Surrogate-model predictions

4H-silicon carbide [P63mc], complex of sulfur incorporated on the carbon sublattice and antimony incorporated on the silicon sublattice | ML-estimated HSE06 hybrid DFT (remark: shallow levels aren't counted) | (3+/2+) defect level below the bottom of the conduction band: 1.63 eV
wurtzite gallium nitride, diffusion of the P_Ga-V_Ga complex, q=-3 | estimated HSE06 hybrid DFT | migration barrier: 3.15 eV
HfO2 [Pca21], F on O's site next to La on Hf's site | estimated HSE06 hybrid DFT (remark: shallow levels aren't counted) | (0/2-) defect level above the top of the valence band: 5.49 eV
HfSiO4 [I41/amd], Be on Si's site next to Ga on Hf's site | estimated HSE06 hybrid DFT (remark: shallow levels aren't counted) | (2-/3-) defect level above the top of the valence band: 2.3 eV
ZrSiO4 [I41/amd], Mg on Si's site next to Sn on Zr's site | surrogate HSE06 hybrid DFT | complex binding energy (energy cost of separating the pair) for (Mg_Si-Sn_Zr)′′ formed from Mg_Si′′ + Sn_Zr×: 0.29 eV
cubic gallium arsenide, complex of sulfur incorporated on the arsenic sublattice and a vanadium interstitial | surrogate HSE06 hybrid DFT | complex binding energy (energy cost of separating the pair) for neutral defects: 0.45 eV
rutile tin dioxide, complex of lithium incorporated on the tin sublattice and a vanadium interstitial | ML-HSE06 hybrid DFT | complex binding energy (energy cost of separating the pair) for neutral defects: 8.09 eV
diamond-cubic germanium [Fd-3m], complex of a substitutional fluorine atom and a substitutional nitrogen atom | ML-predicted HSE06 hybrid DFT | complex binding energy (energy cost of separating the pair) for Fermi energy at mid-gap: 2.64 eV
monoclinic ZrO2 [P21/c], La on Zr's site next to interstitial Fe | estimated HSE06 hybrid DFT | complex binding energy (energy cost of separating the pair) for (La_Zr-Fe_i)• formed from La_Zr′ + Fe_i••: 0.71 eV
rutile germanium dioxide, diffusion of the C_O-V_O complex, q=-2 | ML-HSE06 hybrid DFT | migration barrier: 3.7 eV
h-boron nitride [P63/mmc], complex of strontium incorporated on the boron sublattice and a sodium interstitial | ML-predicted HSE06 hybrid DFT (remark: shallow levels aren't counted) | (+/0) defect level above the top of the valence band: 1.27 eV
zinc-blende ZnSe, complex of aluminum incorporated on the zinc sublattice and a carbon interstitial | ML-estimated HSE06 hybrid DFT | complex binding energy (energy cost of separating the pair) for (Al_Zn-C_i)× formed from Al_Zn• + C_i′: 0.89 eV